At the ML-r2SCAN+rVV10 level, amorphous Y69Ni31 oxide (remark: a learned potential made the glass) shows a ρ of 5.30 g/cc.
According to ML-HSE06, on the structure from r2SCAN+U, Ho3VO6 in Pca21 has an ε∞ (HSE06) of 4.01.
At the ML-DFT-r2SCAN level, ScAl₃/ZnTe(001) shows an interfacial energy σ of 0.49 J/m².
At the ML-r2SCAN+rVV10 level, the (011) surface of Fr6Ba5InBr18 in P1 shows a surface energy σ of 0.23 J/m².